Ti3Tl3P2O in C2/m; ML-r2SCAN meta-GGA; predicted bandgap: 0.0 eV
cubic SiGe (110)/cubic ZrRh3 (110) interface; ML-r2SCAN+rVV10 (remark: this method failed a lab check); interface separation energy: 4.4 J/m2
a-Sb0.57Te0.14S0.29; ML-r2SCAN+rVV10 (remark: a learned potential made the glass); gravimetric density: 5.2 g/cm3
C6H14N8O10S in C2/c, bromine dopant on an oxygen site, at the chemical potential limit most favorable to the defect; ML-r2SCAN with HSE06 band edges (remark: further charges may be stable); formation energy ΔEf with the Fermi level at the center of the bandgap: 2.6 eV
Gd6Mg23C in Fm-3m; ML-r2SCAN meta-GGA; bulk modulus B: 43 GPa
ordered Mg0.75Cd0.25O in Cmmm; ML-r2SCANh; high-frequency dielectric constant: 3.4
Ca4As2O9 in P-3c1; ML-HSE06 hybrid DFT; predicted bandgap: 5.1 eV
Ti3Mg5 in C2/m, (111) surface; ML-r2SCAN meta-GGA; surface energy per unit area: 1.1 J/m2
SrCdS2 in Pnma, S vacancy; ML-HSE06 hybrid DFT (remark: further charges may be stable); trap level Et − Ev (0/-): 2.7 eV
a-Ge0.3Sb0.06Te0.58Se0.06; ML-HSE06 hybrid DFT (remark: a learned potential made the glass); predicted energy gap excluding band tails: 1.3 eV
VRh3/AlP (001) metal-semiconductor junction; ML-r2SCAN with HSE06 band edges (remark: this method failed a lab check); n-type SBH: 0.8 eV
Y3Pa3RhPdCu in P-6; ML-r2SCAN meta-GGA; plasma frequency ωp: 2.1 eV